Estimated by a model fitted to DFT

orthorhombic CoGe2(111)/cubic Cu3Au(100) interface; surrogate r2SCAN+rVV10; work of separation 2.69 J/m²
cubic RbCl(100)/cubic BAs(100) interface; surrogate r2SCAN+rVV10; work of separation 0.37 J/m²
Pnma SrY2O4(100) on Pna21 ZnCl2(110); surrogate r2SCAN+rVV10; work of separation 0.7 J/m²
P63/mmc Ta2GaC(0001) on Fddd RuGa2(001); surrogate r2SCAN+rVV10 (remark: this method failed a lab check: work of separation); work of separation 4.65 J/m²
orthorhombic SrSn(001)/trigonal MgAl2C2(10-11) interface; surrogate r2SCAN+rVV10 (remark: this method failed a lab check: work of separation); work of separation 0.96 J/m²
hexagonal SrPd5(10-10)/hexagonal Cd(0001) interface; surrogate r2SCAN+rVV10; work of separation 2.8 J/m²
trigonal V6C5(0001)/cubic TiW(111) [bcc (111)] interface; surrogate r2SCAN+rVV10; work of separation 5.07 J/m²
Pm-3m Ti3AlN(111) on Fm-3m SrS(100); surrogate r2SCAN+rVV10 (remark: this method failed a lab check: work of separation); work of separation 0.96 J/m²
tetragonal CuAl2(211)/cubic Co2MnSn(100) interface; surrogate r2SCAN+rVV10; work of separation 4.04 J/m²
orthorhombic TiB(001)/cubic LaMg2(100) interface; surrogate r2SCAN+rVV10; work of separation 3.08 J/m²
Pm-3m ThRh3(110) on Aea2 Si2CN4(100); surrogate r2SCAN+rVV10 (remark: this method failed a lab check: work of separation); work of separation 2.12 J/m²
P-6m2 ZrTe(10-11) on Pm-3m TiRe(100); surrogate r2SCAN+rVV10; work of separation 3.63 J/m²
tetragonal HfSiS(001)/hexagonal Ti2AlN(0001) interface; surrogate r2SCAN+rVV10; work of separation 3.04 J/m²
cubic CdF2(111)/rhombohedral YOF(0001) interface; surrogate r2SCAN+rVV10; work of separation 1.32 J/m²
Co(0001) coating on W5Si3(101) (W5Si3 type); surrogate r2SCAN+rVV10 (remark: this method has passed no lab check, and failed one on pairs that react); work of separation 4.29 J/m²
cubic Yb(111)/orthorhombic FeAl6(001) interface; surrogate r2SCAN+rVV10; work of separation 2.22 J/m²
cubic Ba3SnO(100)/cubic SrO(100) interface; surrogate r2SCAN+rVV10 (remark: this method failed a lab check: work of separation); work of separation 0.69 J/m²
cubic Mo(100)/hexagonal Ti3Al(10-10) interface; surrogate r2SCAN+rVV10; work of separation 4.8 J/m²
tetragonal BaNb7O9(001)/hexagonal V2AlC(10-10) interface; surrogate r2SCAN+rVV10; work of separation 1.24 J/m²
cubic LaH2(111)/orthorhombic SrZnO2(001) interface; surrogate r2SCAN+rVV10 (remark: this method failed a lab check: work of separation); work of separation 1.49 J/m²
Na(110) coating on MoO2(010) (tugarinovite type); surrogate r2SCAN+rVV10 (remark: this method has passed no lab check, and failed one on pairs that react); work of separation 1.6 J/m²
cubic Mo3Ge(100)/trigonal Pd3P2S8(0001) interface; surrogate r2SCAN+rVV10 (remark: this method failed a lab check: work of separation); work of separation 2.14 J/m²
I4/mmm In(001) on Fd-3m ScNi2(111); surrogate r2SCAN+rVV10; work of separation 2.63 J/m²
orthorhombic SrSn(010)/tetragonal Sr4P2O(101) interface; surrogate r2SCAN+rVV10 (remark: this method failed a lab check: work of separation); work of separation 0.78 J/m²
cubic Rh(110)/hexagonal GaN(11-20) interface; surrogate r2SCAN+rVV10 (remark: this method failed a lab check: work of separation); work of separation 2.61 J/m²
Pm-3m NdCd(100) on P63/mmc Ti2GaN(0001); surrogate r2SCAN+rVV10; work of separation 3.01 J/m²
monoclinic Al2O3(100)/cubic MgAl2O4(111) interface; surrogate r2SCAN+rVV10; work of separation 1.73 J/m²
tetragonal CuBSe2(101)/HfO2(210) [Pca21] interface; surrogate r2SCAN+rVV10; work of separation 1.28 J/m²
P41212 Ti5Si4(001) on Fm-3m RbBr(110); surrogate r2SCAN+rVV10 (remark: this method failed a lab check: work of separation); work of separation 0.62 J/m²
cubic ZrIr3(111)/hexagonal YCu5(10-10) interface; surrogate r2SCAN+rVV10; work of separation 3.82 J/m²
tetragonal SrGa4(112)/cubic BaZrO3(100) interface; surrogate r2SCAN+rVV10 (remark: this method failed a lab check: work of separation); work of separation 1.1 J/m²
cubic VIr3(100)/cubic HfB12(100) interface; surrogate r2SCAN+rVV10; work of separation 6.44 J/m²